Estimates, from a fitted model

Columns: ML-estimated band gap [eV]; ML-estimated atomic volume [Å³]; ML-estimated formation enthalpy [eV/atom]
orthorhombic Ge₀.₈₉Ba₀.₁₁S (#62) | 1.8 23 -0.56
Li₀.₂CrAg₀.₈S₂ | 1.1 17.5 -0.73
La₇Gd₀.₇Nd₀.₃O₁₂ | 5.4 17.2 -3.75
N₀.₃P₀.₇ | 1.0 15.6 -0.03
NdMg0.15Zn0.85AsO | 1.8 18.3 -2.00
Ca2CN2Cl | 4.7 17.1 -1.45
Mo₀.₄₇W₀.₅₃S₂ | 2.0 17.8 -0.94
rhombohedral SrNi₂As₂O₈ (#148) | 3.7 12.3 -1.82